Surrogate-model predictions

Task: estimate the ML-predicted hybrid DFT (HSE06) result for Ti_Al–Te_O in α-aluminum oxide.
Answer: E_bind (> 0 is attractive) for Te_O^•• + Ti_Al^• → (Te_O-Ti_Al)^••• -0.19 eV

Task: estimate the estimated hybrid DFT (HSE06) result for La_Hf–Br_O in ferroelectric orthorhombic hafnia.
Answer: E_bind (> 0 is attractive) for Br_O^••• + La_Hf′ → (Br_O-La_Hf)^•• 0.95 eV

Q: What does estimated hybrid DFT (HSE06) give for Si_N–Ag_Si in beta-silicon nitride (P63/m)?
A: The E_bind (> 0 is attractive) for E_F at the VBM is 6.79 eV.

Task: estimate the ML-estimated hybrid DFT (HSE06) result for As on N's site next to interstitial Cr in wurtzite GaN (P63mc).
Answer: E_bind (> 0 is attractive) for As_N^× + Cr_i^• → (As_N-Cr_i)^• 0.34 eV

Q: What does ML-hybrid DFT (HSE06) give for Se_O–Fe_Ga in IGZO (P2/m) (an ordered alloy)?
A: The E_bind (> 0 is attractive) for Fe_Ga^× + Se_O^• → (Fe_Ga-Se_O)^• is 0.55 eV.

Task: estimate the estimated hybrid DFT (HSE06) result for Mn_i–Al_C in diamond (carbon).
Answer: E_bind (> 0 is attractive) for neutral defects 5.17 eV

Task: estimate the estimated hybrid DFT (HSE06) result for Be_i–V_La in hexagonal lanthana (P-3m1).
Answer: E_bind (> 0 is attractive) for V_La^× + Be_i^•• → (V_La-Be_i)^•• 1.31 eV

Task: estimate the ML-hybrid DFT (HSE06) result for Ni_i–Pd_Si in silicon.
Answer: E_bind (> 0 is attractive) for Pd_Si^• + Ni_i^× → (Pd_Si-Ni_i)^• 0.41 eV